Rough figures, taken from calculations and perturbed at random.

This section concerns Pᵢ migration in zinc oxide (triply positive) (remark: In r2SCAN a form with the displaced host atom further from the guest, or the host further rearranged, lies up to 0.3 eV below the lowest compact form; At the lowest form or the saddle a carrier is only weakly bound, and spreads over much of the supercell), whose upper-bound estimate of the three-dimensional migration energy barrier in approximate r²SCAN is 1.62 eV.
Density functional theory with approximate r²SCAN puts the upper-bound estimate of the three-dimensional migration energy barrier for Au migration by the interstitial mechanism in ZrO2 (P21/c, monoclinic, charge -1) (remark: The r2SCAN search in 96 sites also met a path whose top is at only about 1.3 eV) at about 3.39 eV.
Question: For Taᵢ migration in zircon-type ZrSiO₄ (net charge +5), what is the upper-bound estimate of the three-dimensional migration energy barrier in approximate r²SCAN? Answer: about 2.60 eV.
The approximate r²SCAN prediction for the upper-bound estimate of the three-dimensional migration energy barrier of Znᵢ migration in α-quartz germanium dioxide (doubly positive) is 1.4 eV.
In approximate r²SCAN, the upper-bound estimate of the three-dimensional migration energy barrier associated with Nᵢ migration in bulk 2H-tungsten diselenide (singly negative) is 3.65 eV.
For a system consisting of vacancy-mediated N diffusion on the Si sublattice in 4H-silicon carbide (singly positive) (remark: In r2SCAN a form with the empty site further from the guest, or the host further rearranged, lies up to 0.9 eV below the lowest compact form; In r2SCAN the search met a form with two or more host atoms on other elements' sites, 7.3 eV under the path's top; The program warned of excitonic_instability at the lowest form or on the highest hop, so an electronic state may not be the lowest; At the highest saddle the closed shell isn't the lowest electronic state), the approximate r²SCAN upper-bound estimate of the three-dimensional migration energy barrier is 7.32 eV.
With the approximate r²SCAN functional, the upper-bound estimate of the three-dimensional migration energy barrier for Sbᵢ migration in rhombohedral lithium tantalate (net charge +5) works out to about 5.38 eV.
The upper-bound estimate of the three-dimensional migration energy barrier obtained with approximate r²SCAN for Zrᵢ migration in orthorhombic yttrium fluoride (doubly positive, unpaired electrons: 2) (remark: If the spin changes on the way, to 0 unpaired electrons, the barrier in r2SCAN could be as low as 1.15 eV, or lower if opposite spins part; If the spin changes on the way, to 0 unpaired electrons, the barrier in HSE06 could be as low as 1.09 eV, or lower if opposite spins part) is about 1.52 eV.
With approximate r²SCAN, the upper-bound estimate of the three-dimensional migration energy barrier for Taᵢ migration in zircon-type hafnium silicate (doubly positive, unpaired electrons: 1) is about 2.72 eV.
